Machine-learning estimates:

Calculations on the (010) surface plane of orthorhombic CoYAs (#62) with an ML model of the study of adsorption in HSE06 (starting from r²SCAN's structures) yield an adsorption energy of H by HSE06 of -1.04 eV. Calculations on the (011) surface of C26H38Cl2N2O4Ru2 (P-1) with an ML model of the study of adsorption in HSE06+D4 (starting from r²SCAN+rVV10's structures) yield an adsorption energy of S by HSE06+D4 of 0.25 eV.